Approximate values from a learned model for materials that may not exist:

- Ta2Ru2SbAs (Pm): ML-r²SCAN conduction-band effective mass 0.32 m_e
- Tm₃Ti₂TaO₁₁ (Pmc2₁, no. 26): ML-r²SCAN conduction-band effective mass 4.6 m_e
- Na₄WSe₄S (P2₁/c, no. 14): ML-r²SCAN+rVV10 conduction-band effective mass 1.64 m_e
- Ba₄ZnSiTa₂O₁₂ (P4/mmm, no. 123): ML-r²SCAN conduction-band effective mass 0.68 m_e
- NaFO4·H2O (C2/c): ML-r²SCAN conduction-band effective mass 7.5 m_e
- Ag₃RhHfO₅ (Cc, no. 9): ML-r²SCAN conduction-band effective mass 0.77 m_e
- CaNbO₂N (calcium niobium oxynitride) (P4mm, no. 99): ML-r²SCAN conduction-band effective mass 0.55 m_e
- BaCuCrF₇ (Cc, no. 9): ML-r²SCAN+U conduction-band effective mass 20.0 m_e
- NaAcMo2O8 (P-1): ML-r²SCAN conduction-band effective mass 6.7 m_e
- KB3H8 (P21/m): ML-r²SCAN conduction-band effective mass 1.30 m_e
- Na₂Sb₄O₇ (C2/c, no. 15): ML-r²SCAN conduction-band effective mass 1.32 m_e
- PbBi₂Se₄ (R3̄m, no. 166): ML-r²SCAN+rVV10, without spin-orbit coupling, over all directions conduction-band effective mass 0.185 m_e
- Na₂Al₂GeO₆ (C2/m, no. 12): ML-r²SCAN conduction-band effective mass 0.45 m_e
- Cs₁₅Lu₂Np₃S₁₉ (P2₁/c, no. 14): ML-r²SCAN conduction-band effective mass 15.3 m_e
- SrCd₃IrO₆ (C2, no. 5): ML-r²SCAN conduction-band effective mass 4.0 m_e
- C₄H₁₂N₄O₆ (Cmce, no. 64): ML-r²SCAN+rVV10 conduction-band effective mass 3.5 m_e
- K₂PbGeCl₆ (R3, no. 146): ML-r²SCAN+rVV10 conduction-band effective mass 0.92 m_e
- Ba₂MgCrO₆ (Fm3̄m, no. 225): ML-r²SCAN conduction-band effective mass 1.86 m_e
- Cu₂GaAlSe₂S₂ (P1, no. 1): ML-r²SCAN, over all directions conduction-band effective mass 0.190 m_e
- C₂H₁₂Cl₄N₆Zn (P1̄, no. 2): ML-r²SCAN+rVV10 conduction-band effective mass 0.72 m_e
- MgHPO₃·6H₂O (R3, no. 146): ML-r²SCAN+rVV10 conduction-band effective mass 0.57 m_e
- C19H17CsO19Zn3 (P21/c): ML-r²SCAN+rVV10 conduction-band effective mass 10.9 m_e
- Be₂YGa₂NiO₇ (Ima2, no. 46): ML-r²SCAN+U conduction-band effective mass 1.40 m_e
- BaDySn₄O₇ (P1, no. 1): ML-r²SCAN+U conduction-band effective mass 1.04 m_e